{"formula": "rhombohedral trinickel diselenide (01-12)/tetragonal Ca4Sb2O(001)", "xc": "ML-r2SCAN+rVV10 with HSE06 band edges", "remark": "this method failed a lab check", "n-type barrier height [eV]": 1.11}
{"formula": "trigonal platinum diselenide (0001)/tetragonal barium hydride iodide (001)", "xc": "ML-r2SCAN+rVV10 with HSE06 band edges", "remark": "this method failed a lab check", "n-type barrier height [eV]": 2.35}
{"formula": "I-43d Cu15Si4(100) on F-43m ZnS(110)", "xc": "ML-r2SCAN+rVV10 with HSE06 band edges", "remark": "this method failed a lab check", "n-type barrier height [eV]": 1.48}
{"formula": "orthorhombic LaRh(010)/orthorhombic Sr2In2O5(100)", "xc": "ML-r2SCAN+rVV10 with HSE06 band edges", "remark": "this method failed a lab check", "n-type barrier height [eV]": 0.18}
{"formula": "Fm-3m VN(100) on P42/nmc HfO2(100), fit 3", "xc": "ML-r2SCAN+rVV10 with HSE06 band edges", "remark": "this method failed a lab check", "n-type barrier height [eV]": 2.37}
{"formula": "cubic Sr3SnO(100)/tetragonal platinum(II) sulfide (101)", "xc": "ML-r2SCAN+rVV10 with HSE06 band edges", "remark": "this method failed a lab check", "n-type barrier height [eV]": 0.73}
{"formula": "B2 YAg(110)/cubic hafnium oxide (110)", "xc": "ML-r2SCAN+rVV10 with HSE06 band edges", "remark": "this method failed a lab check", "n-type barrier height [eV]": 0.90}
{"formula": "tetragonal trinickel phosphide (110)/tetragonal silver indium selenide (110)", "xc": "ML-r2SCAN+rVV10 with HSE06 band edges", "remark": "this method failed a lab check", "n-type barrier height [eV]": -0.07}
{"formula": "tetragonal trinickel phosphide (110)/hexagonal aluminum nitride (11-20)", "xc": "ML-r2SCAN+rVV10 with HSE06 band edges", "remark": "this method failed a lab check", "n-type barrier height [eV]": 3.03}
{"formula": "Pnma TiSi(210) on R-3m RbTmO2(0001)", "xc": "ML-r2SCAN+rVV10 with HSE06 band edges", "remark": "this method failed a lab check; 4f levels left out", "n-type barrier height [eV]": 4.42}
{"formula": "rhombohedral diyttrium carbide (0001)/orthorhombic silicon diselenide (010)", "xc": "ML-r2SCAN+rVV10 with HSE06 band edges", "remark": "this method failed a lab check", "n-type barrier height [eV]": 0.94}
{"formula": "hexagonal tungsten carbide (10-10)/cubic magnesium aluminate (110)", "xc": "ML-r2SCAN+rVV10 with HSE06 band edges", "remark": "this method failed a lab check", "n-type barrier height [eV]": 3.63}
{"formula": "rutile ruthenium dioxide (100)/cubic cadmium selenide (110)", "xc": "ML-r2SCAN+rVV10 with HSE06 band edges", "remark": "this method failed a lab check", "n-type barrier height [eV]": 0.33}
{"formula": "bcc potassium(111)/rhombohedral Al6Ge5(10-11)", "xc": "ML-r2SCAN+rVV10 with HSE06 band edges", "remark": "this method failed a lab check", "n-type barrier height [eV]": 0.51}
{"formula": "Pnma ZrPtGe(100) on Pn-3m Cu2O(110)", "xc": "ML-r2SCAN+rVV10 with HSE06 band edges", "remark": "this method failed a lab check", "n-type barrier height [eV]": 0.60}
{"formula": "Fm-3m YSb(100) on C2/m Lu2Si2O7(110)", "xc": "ML-r2SCAN+rVV10 with HSE06 band edges", "remark": "this method failed a lab check", "n-type barrier height [eV]": 1.88}
{"formula": "trigonal tantalum hemicarbide (01-11)/monoclinic lead sesquioxide (100)", "xc": "ML-r2SCAN+rVV10 with HSE06 band edges", "remark": "this method failed a lab check", "n-type barrier height [eV]": 0.45}
{"formula": "hexagonal zirconium diboride (10-11)/tetragonal iron trigallide (001)", "xc": "ML-r2SCAN+rVV10 with HSE06 band edges", "remark": "this method failed a lab check", "n-type barrier height [eV]": 0.47}
{"formula": "CsCl-type thorium monotelluride (110)/ferroelectric orthorhombic zirconia(100)", "xc": "ML-r2SCAN+rVV10 with HSE06 band edges", "remark": "this method failed a lab check", "n-type barrier height [eV]": 0.81}
{"formula": "A15 Nb3Au(111)/wurtz-stannite Cu2HgSiS4(110)", "xc": "ML-r2SCAN+rVV10 with HSE06 band edges", "remark": "this method failed a lab check", "n-type barrier height [eV]": 0.70}
{"formula": "Imm2 Cu2GeTe3(010) on P42/mnm SnO2(100)", "xc": "ML-r2SCAN+rVV10 with HSE06 band edges", "remark": "this method failed a lab check", "n-type barrier height [eV]": -0.36}
{"formula": "tantalum nitride (10-10) [P-6m2]/indium monoselenide (0001) [P-6m2], fit 2", "xc": "ML-r2SCAN+rVV10 with HSE06 band edges", "remark": "this method failed a lab check", "n-type barrier height [eV]": 0.89}
{"formula": "orthorhombic cobalt monoboride (001)/tetragonal InGaSb2(100) [zincblende (110)]", "xc": "ML-r2SCAN+rVV10 with HSE06 band edges", "remark": "this method failed a lab check", "n-type barrier height [eV]": -0.13}
{"formula": "bcc tungsten(100)/orthorhombic dicalcium germanide (011)", "xc": "ML-r2SCAN+rVV10 with HSE06 band edges", "remark": "this method failed a lab check", "n-type barrier height [eV]": 0.38}
{"formula": "monoclinic tantalum diarsenide (20-1)/monoclinic hafnium oxide (11-1)", "xc": "ML-r2SCAN+rVV10 with HSE06 band edges", "remark": "this method failed a lab check", "n-type barrier height [eV]": 2.18}
{"formula": "hexagonal Ti2AlC(0001)/rhombohedral alumina(01-12)", "xc": "ML-r2SCAN+rVV10 with HSE06 band edges", "remark": "this method failed a lab check", "n-type barrier height [eV]": 3.09}
{"formula": "cubic Cu3Au(100)/rhombohedral NaInS2(10-14)", "xc": "ML-r2SCAN+rVV10 with HSE06 band edges", "remark": "this method failed a lab check", "n-type barrier height [eV]": 0.34}
{"formula": "cubic nickel monoaluminide (110)/monoclinic hexaindium heptasulfide (001)", "xc": "ML-r2SCAN+rVV10 with HSE06 band edges", "remark": "this method failed a lab check", "n-type barrier height [eV]": 0.13}
{"formula": "hexagonal rhenium(10-10)/monoclinic CaGa4O7(100)", "xc": "ML-r2SCAN+rVV10 with HSE06 band edges", "remark": "this method failed a lab check", "n-type barrier height [eV]": 1.02}
{"formula": "orthorhombic titanium digermanide (111)/orthorhombic distrontium silicide (100), fit 3", "xc": "ML-r2SCAN+rVV10 with HSE06 band edges", "remark": "this method failed a lab check", "n-type barrier height [eV]": 0.44}
{"formula": "Pm-3m ScPt3(100) on P4/nmm BaZrN2(001)", "xc": "ML-r2SCAN+rVV10 with HSE06 band edges", "remark": "this method failed a lab check", "n-type barrier height [eV]": 0.19}
{"formula": "cubic lanthanum monosulfide (100)/cubic barium zirconate (100)", "xc": "ML-r2SCAN+rVV10 with HSE06 band edges", "remark": "this method failed a lab check", "n-type barrier height [eV]": 0.07}